# ML estimates for real and hypothetical materials (not calculations)

## Gd2Be3Te2S12 (space group I41/acd)
ML-DFT (r2SCAN) results
remark: without LO-TO splitting
highest Γ-point phonon frequency: 623 cm-1